Surrogate-model predictions

Crystal	Functional	Remark	Work of separation [J/m^2]
Nb(110) in contact with Zr-terminated ZrB₂(0001)	surrogate r2SCAN+rVV10	this method has passed no lab check, and failed one on pairs that react	4.31
Pnma SrZrO3(101) on F-43m CdS(100)	surrogate r2SCAN+rVV10	-	1.1
rhombohedral MoS₂(0001)/cubic GeTe(111) junction	surrogate r2SCAN+rVV10	-	0.31
KF(100)/ZnGa₂O₄(100) junction	surrogate r2SCAN+rVV10	-	0.52
LaZn(110)/Nb₃Te(110) junction	surrogate r2SCAN+rVV10	-	3.2
PbS(100)/LaCuO₂(01-12) junction	surrogate r2SCAN+rVV10	-	0.61
Im-3m Mo(100) on R-3m SrZrN2(10-14)	surrogate r2SCAN+rVV10	this method failed a lab check: work of separation	2.14
PdCoO₂(01-12)/Ni₃S₂(10-11) junction	surrogate r2SCAN+rVV10	-	1.26